Surrogate-model predictions for real and hypothetical materials (not simulated directly):

Q: What does ML-r²SCAN give for a (110)-oriented Al$_{3}$Mo surface (I4/mmm)?
A: The vacuum work function is 4.18 eV.

Q: What does ML-r2SCAN+rVV10 give for a (100)-oriented Ag$_{2}$GeSe$_{2}$Te surface (Cmc2$_{1}$) (from the bulk band edges)?
A: The ionisation energy is 5.22 eV.

Task: estimate the ML-r²SCAN result for a dilute Al impurity in Ti (P6$_{3}$/mmc).
Answer: ΔH$_{sol}$ (elemental solute reference) -1.01 eV

Task: estimate the ML-r²SCAN result for MnMg$_{3}$As$_{6}$I$_{2}$ (P1).
Answer: r2SCAN-BTE orientationally averaged lattice thermal conductivity at 300 K in the isotopically pure limit 2.14 W m⁻¹ K⁻¹

Task: estimate the ML-r²SCAN result for CaSnPdZn2 (Imm2).
Answer: formation enthalpy -0.48 eV per atom

Q: What does ML-r²SCAN give for cubic Pt4FeTm (F-43m)?
A: The elastic shear modulus is 78 GPa.

Q: What does ML-r2SCAN+rVV10 with HSE06 band edges give for Fm-3m LiI(100) contacted by I-42m V$_{3}$S(100) (remark: this method failed a lab check)?
A: The Schottky barrier to the conduction band is 1.93 eV.

Q: What does ML-r²SCAN give for Rh$_{4}$La$_{3}$Ge$_{2}$ (C2/m)?
A: The intraband plasma frequency is 2.94 eV.